Surrogate-model predictions

I-42d MgSiAs2(101) on Fm-3m NaBr(110) / ML-estimated r²SCAN+rVV10 / interface separation energy 0.43 J/m2
CrB4(101) (Pnnm)/MgSe(100) (Fm-3m) junction / ML-estimated r²SCAN+rVV10 (remark: this method failed a lab check: work of separation) / interface separation energy 1.09 J/m2
KMgH3(110) (Pm-3m)/Bi2MgO6(110) (P42/mnm) junction / ML-estimated r²SCAN+rVV10 / interface separation energy 2.33 J/m2
NiSb2(010) (Pnnm)/GdTaO4(010) (P2/c) junction / ML-estimated r²SCAN+rVV10 (remark: this method failed a lab check: work of separation) / interface separation energy 0.34 J/m2